Rough figures, taken from calculations and perturbed at random.

When Ga-doped a-Ti₀.₅₀Si₀.₅₀/Si contact sample 7 (dopant on Si site 2, layer 2, coordination: 1 Ti + 4 Si) is treated with approximate HSE06 + spin-orbit coupling, the change in electron Schottky barrier height is 0.20 eV.
Checked the approximate HSE06 + spin-orbit coupling change in electron Schottky barrier height for the Sb dopant occupying Si site 2 in layer 3 of an amorphous Ti₀.₃₃(Si,Ge)0.67 contact to Si₀.₅Ge₀.₅ (1 Ge and 3 Si nearest neighbors, sample 4) and got about -0.4 eV.
For the change in electron Schottky barrier height of C-doped a-Ti₀.₅₀Si₀.₅₀/Si contact sample 14 (dopant on Si site 4, layer 2, coordination: 3 Ti + 3 Si), approximate r2SCAN (Ansatz, unrelaxed) yields -0.02 eV.
In this work, the change in electron Schottky barrier height for Sn in a void of the film (site 1, with 2 Ti and 6 Si as neighbours) at a contact of amorphous Ti0.50Si0.50 on Si, sample 8 at the approximate r2SCAN (VASP, relaxed, spin orbit: False) level is about -0.06 eV.
What does approximate r2SCAN (VASP, relaxed) give for the change in electron Schottky barrier height of wide sample 2 of an amorphous Ti₀.₅₀Si₀.₅₀ contact on Si with Se at interstitial site 3 of the film (neighbours: 1 Ti, 6 Si)? about 0.1 eV.
With exchange and correlation described by approximate r2SCAN (VASP, relaxed), the change in electron Schottky barrier height for As for Si in plane 1 (site 1, with 1 Ge and 3 Si as neighbours) at a contact of amorphous Ti0.33(Si,Ge)0.67 on Si0.5Ge0.5, sample 3 is -0.40 eV.
As for the Ga-doped a-Ti₀.₅₀Si₀.₅₀/Si contact (sample 7, dopant on Si site 1 in plane 3, with 4 Si neighbors), the change in electron Schottky barrier height with approximate r2SCAN (VASP, relaxed, k points: 4) comes out at 0.32 eV.
We consider P-doped a-Ti₀.₅₀Ge₀.₅₀/Ge contact sample 1 (dopant on Ge site 3, layer 1, coordination: 2 Ti + 3 Ge), for which the approximate HSE06 + spin-orbit coupling change in electron Schottky barrier height is -0.13 eV.
Within the approximate HSE06 + spin-orbit coupling approximation, the change in electron Schottky barrier height for the Al-doped a-Ni₀.₅₀Si₀.₅₀/Si contact (sample 4, dopant on Si site 3 in plane 3, with 4 Si neighbors) takes the value 0.4 eV.
Checked the approximate r2SCAN (VASP, relaxed) change in electron Schottky barrier height for In for Ge in the film (site 11, with 4 Ti, 2 Ge and 1 Si as neighbours) at a contact of amorphous Ti0.50(Si,Ge)0.50 on Si0.5Ge0.5, wide sample 4 and got about 0.1 eV.
Estimated change in electron Schottky barrier height for Se_Si on the film side of the a-Ti₀.₅₀(Si,Ge)0.50/Si₀.₅Ge₀.₅ interface (sample 21, site 5, coordination: 7 Ti + 1 Ge) (approximate r2SCAN (VASP, relaxed)): about 0.10 eV.
The approximate r2SCAN (VASP, unrelaxed, k points: 3) prediction for the change in electron Schottky barrier height of wide sample 6 of an amorphous Ti₀.₅₀(Si,Ge)0.50 contact to Si₀.₅Ge₀.₅ with S-for-Si substitution at film site 1 (coordination: 3 Ge, 1 Si) is -0.3 eV.
Our approximate r2SCAN (Ansatz, unrelaxed) estimate of the change in electron Schottky barrier height for the B-doped a-Ti₀.₃₃Si₀.₆₇/Si contact (sample 4, dopant on Si site 4 in plane 4, with 4 Si neighbors) is about 1.04 eV.
Note on the B dopant occupying Si site 1 in layer 3 of an amorphous Ti₀.₅₀(Si,Ge)0.50 contact to Si₀.₅Ge₀.₅ (2 Ge and 2 Si nearest neighbors, sample 6): change in electron Schottky barrier height with approximate HSE06 + spin-orbit coupling is 0.4 eV.
Approximate r2SCAN (VASP, relaxed) predicts the change in electron Schottky barrier height for Sn for Si in the film (site 8, with 8 Ti and 1 Si as neighbours) at a contact of amorphous Ti0.62Si0.38 on Si, sample 2 to be about -0.03 eV.
The approximate HSE06 + spin-orbit coupling prediction for the change in electron Schottky barrier height of wide model 2 of the a-Ti₀.₅₀Si₀.₅₀/Si interface with As_Si in plane 5 (site 3, 4 Si in the first shell) is -0.52 eV.
